Within ML-r2SCAN+rVV10, the (101) surface of K2SiGeS4 (space group I-42m) is found to have an ionization potential of 4.39 eV.
A (010) slab of orthorhombic CsLiThS3 (space group Cmcm) was studied in ML-r2SCAN+rVV10, where its ionization potential equals 3.58 eV.
Within ML-r2SCAN+rVV10, a (11-1) slab of monoclinic KPuP2S7 (space group P21/c) is found to have an ionization potential of 4.93 eV.
Within ML-r2SCAN+rVV10, a (100) slab of tetragonal SrCaZnAs2 (space group I-42d) is found to have an ionization potential of 3.92 eV.
A (001) slab of triclinic C10H14Br2Ru (space group P-1) was studied in ML-r2SCAN+rVV10, where its ionization potential equals 4.34 eV.
Within ML-r2SCAN meta-GGA, a (110) slab of tetragonal LaSnTaO6 (space group P42nm) is found to have an ionization potential of 6.68 eV.
Within ML-r2SCAN+rVV10, a (0001) slab of rhombohedral Mg9Sc2TeP6O26 (space group R3) is found to have an ionization potential of 5.43 eV.
A (10-12) slab of trigonal SiTeS (space group P3221) was studied in ML-r2SCAN meta-GGA, where its ionization potential equals 5.52 eV.
Within ML-r2SCAN meta-GGA, a (120) slab of triclinic Ba8SrCa3V8O32 (space group P-1) is found to have an ionization potential of 6.15 eV.
A (011) slab of monoclinic SnAs2O4 (space group P21/c) was studied in ML-r2SCAN meta-GGA, where its ionization potential equals 5.62 eV.
Within ML-r2SCAN+rVV10, the (100) surface of C18H14ClNO2 (space group P21) is found to have an ionization potential of 5.26 eV.
Within ML-r2SCAN meta-GGA, the (010) surface of OsGe2Te2 (space group P21/c) is found to have an ionization potential of 4.85 eV.